Values estimated by a neural network for known or invented materials

With ML-r2SCAN, we obtain for monoclinic BBi4GaK4 (P21/m, No. 11) an enthalpy of formation of -0.35 eV atom⁻¹.